# Properties predicted by machine learning for materials that may not exist (not calculations)

Formula & Space group & Case & Method & Remark & Result \\
\hline
SmCo4As6 & I-42m & (001) surface & ML-r2SCAN & - & r²SCAN adsorption energy of O -0.08 eV \\
BiCa & P2$_{1}$2$_{1}$2$_{1}$ & - & ML-r2SCAN+rVV10 & - & electron effective mass m* 0.47 m_e \\
Hf–Sr–Zr–O–N glass (27.9 at.% Hf, 7.3 at.% Sr, 5.3 at.% Zr, 31.6 at.% O and 28 at.% N) & - & - & ML-r2SCAN with HSE06's shift & a learned potential made the glass; this method failed a lab check & predicted optical band gap (Tauc) 3.25 eV \\
Sn–Zn–O glass (31.3 at.% Sn, 3.1 at.% Zn and 65.6 at.% O) & - & - & ML-r2SCAN+rVV10 & a learned potential made the glass & Young's modulus 126 GPa \\
Hf–Si–O–N glass (27.5 at.% Hf, 8.2 at.% Si, 50.2 at.% O and 14.1 at.% N) & - & - & ML-r2SCAN+rVV10 & a learned potential made the glass & material density 8.19 g/cm3 \\
ruthenium (0001)/1L-Sb$_{2}$Te$_{3}$ junction & - & - & ML-r2SCAN+rVV10 & - & unrelaxed interfacial cleavage energy 1.99 J m-2 \\
amorphous Fe36Ni57Bi7 & - & - & ML-r2SCAN & a learned potential made the glass & per-atom formation energy 0.10 eV atom⁻¹ \\
RbCs$_{2}$C$_{3}$O$_{3}$ & I4/mmm & - & ML-r2SCAN & - & static dielectric constant ε$_{0}$ 7.2 \\
PtZn$_{3}$Rh$_{4}$Ba$_{4}$O$_{15}$ & P6$_{3}$mc & - & ML-HSE06 & - & predicted energy gap 2.95 eV \\
Li4Mo3S5 & P21/c & - & ML-r2SCAN & - & shear elastic modulus 37.9 GPa \\
LuSn$_{9}$Sb$_{2}$Se$_{18}$ & R3m & - & ML-r2SCAN & - & E$_{form}$ -0.51 eV atom⁻¹ \\
Sc2Al10Tl3Ga5As20 & Pnnm & (101) surface & ML-r2SCAN+rVV10 & - & surface formation energy 0.87 J m-2 \\